Estimated by a model fitted to DFT

{"compound": "C2/m Nb6C5(11-1) on a Fd-3m LaRh2(111) substrate", "method": "ML-r2SCAN+rVV10", "separation work [J m-2]": 3.06}
{"compound": "Ca(001) on MoC(10−11) (tungsten carbide structure)", "method": "ML-r2SCAN+rVV10", "remark": "this method has passed no lab check, and failed one on pairs that react", "ideal work of separation (W_sep) [J m-2]": 2.4}
{"compound": "Fm-3m Al(110) on Cmcm ScGe2(010)", "method": "ML-r2SCAN+rVV10", "separation work [J m-2]": 2.15}
{"compound": "Pm-3n V3Si(100) on P-3m1 HfSe2(0001)", "method": "ML-r2SCAN+rVV10", "remark": "this method failed a lab check: work of separation", "separation work [J m-2]": 1.43}
{"compound": "Fm-3m YSe(100) on an I-42d MgGeP2(110) substrate", "method": "ML-r2SCAN+rVV10", "remark": "this method failed a lab check: work of separation", "separation work [J m-2]": 1.39}
{"compound": "Ba(110) on LiGaO2(100)", "method": "ML-r2SCAN+rVV10", "remark": "this method failed a lab check: a work of adhesion's change between two substrates", "ideal work of separation (W_sep) [J m-2]": 2.27}
{"compound": "Pmmn Cu3Al(021) on a P63/mmc Ta2AlC(0001) substrate", "method": "ML-r2SCAN+rVV10", "separation work [J m-2]": 4.41}
{"compound": "Pnma ZrPtGe(100) on an I4/mcm Ni2B(101) substrate", "method": "ML-r2SCAN+rVV10", "separation work [J m-2]": 4.31}